Surrogate-model predictions

Formula	Symmetry	Case	Theory	Remark	Result
quartz (SiO2)	P3221	P_Si-C_i complex	ML-predicted HSE06	shallow levels aren't counted	+3/+2 ionization level above the VBM 1 eV
germanium	-	interstitially diffusing Hf carrying total charge +2	surrogate r2SCAN	-	migration barrier 1.7 eV
ZnTe	-	Ge on interstitial sites, q = +1, zinc-blende	ML-estimated r2SCAN	-	migration barrier 0.49 eV
HfO2	Pca21	substitutional Fe on the Hf sublattice paired with a H interstitial	surrogate HSE06	shallow levels aren't counted	thermodynamic charge transition level (+1/0) from the valence band 1.13 eV
θ-Al2O3	C2/m	La substituting for Al as a nearest neighbour of an interstitial Fe atom	estimated HSE06	shallow levels aren't counted	ε(+3/+2) referenced to the valence band edge 0.73 eV
InGaZnO4	P2/m	Si substituting for In paired with a vacant In site, an ordered alloy	ML-predicted HSE06	-	energy gain upon Si_In(+1) + v_In(0) → Si_In–v_In(+1) 0.83 eV
Hf0.5Zr0.5O2 in hafnia's polar orthorhombic form, with Hf and Zr in alternate (001) planes	-	nearest-neighbour pair of a vacant Hf site and Zr on the O sublattice	ML-predicted HSE06	-	binding energy with pair and constituents neutral 11.85 eV
4H-SiC	-	complex of As in place of one Si atom and S substituting for C	surrogate HSE06	-	stabilization energy of the pair in As_Si(+1) + S_C(+2) → As_Si–S_C(+3) -1.49 eV
ZnSe	-	P on the Se site paired with a Se vacancy [+1], zinc-blende	estimated r2SCAN	-	activation energy for migration 1.63 eV
rhombohedral LaAlO3	-	Zr on the Al site paired with a N atom at an interstitial site	ML-HSE06	shallow levels aren't counted	+1/0 charge-state transition energy above the VBM 2.34 eV
c-Si	-	Cl interstitial adjacent to an interstitial Cu atom	surrogate HSE06	shallow levels aren't counted	+2/+1 charge-state transition energy above the VBM 0.47 eV
zinc-blende BAs	-	Fe on B's site next to Ti on B's site	ML-predicted HSE06	-	complex binding energy with E_F at mid-gap 0.63 eV